Estimates, from a fitted model

# ML-estimated elastic modulus E [gigapascals]; ML-estimated compression modulus [GPa]; ML-estimated volume per atom [Å³/atom]; ML-estimated linear expansion coefficient [ppm/K]
Cr3Si2, 291 168 12.19 12
Si₀.₉Y₀.₁O₁.₉₂₆, 113 74 13.10 6.9
Ti₀.₉W₀.₁C, 480 255 10.42 7.8
Ag₂S₀.₈₇Se₀.₁₃, 29.9 60 19.34 21
InMo2C, 228 191 14.36 8
Ta₀.₃₃Al₀.₂₁₁₂Ga₀.₀₀₈₈Fe₀.₄₅, 278 206 13.75 9
Y10Ge6O27, 133 96 14.08 6.9
Rh₂Fe₄Hf, 178 177 13.85 10
SnAlEu, 74 42.6 27.2 16
Ba₃Sr₂Si₂As₀.₂N₅.₈, 83 74 18.47 12
V₂SnO₆, 247 204 10.53 8
RhGaTi, 149 165 14.91 11
BaSi₅, 104 75 20.8 11
Na₃GaO, 49.1 35.4 19.38 31
GeMo3N, 294 272 13.17 7.6
Au₅Ge (space group Cmmm), 57 130 16.99 17
Hf₂.₆Ni₂Sn₀.₄ (space group P4₂/mnm), 184 152 16.96 9
Ti0.3Rh0.7C0.91, 250 236 10.64 7.5
Tb₃As₃Rh₄S₁₈, 80 62 20.0 11
EuKO₂, 106 81 16.80 14
Ta0.7Fe0.3, 251 223 15.88 7.2
Cu₁₁Fe₆F₃₄, 66 56 12.25 13
WZrTiC₃, 470 272 11.12 7.0
TlP (space group Pm3̄m), 61 51 24.9 14
Ti₀.₅₄Ta₀.₂₁₇₈Pt₀.₀₀₂₂V₀.₂₄C, 483 270 10.25 7.9
Zr₀.₉₄W₀.₀₆C, 405 231 13.05 7.0
Ti₃Si₀.₃Ge₀.₇C₂, 317 178 12.18 9
K₅Si₃, 20.8 17.3 34.2 35
Cr₂C (space group Pbcn), 325 240 9.68 10
MoC, 546 351 10.25 4.9
Ta₄RuSc₃, 129 134 19.34 7.5
Ta₀.₄₃Fe₀.₅₇, 274 235 13.76 9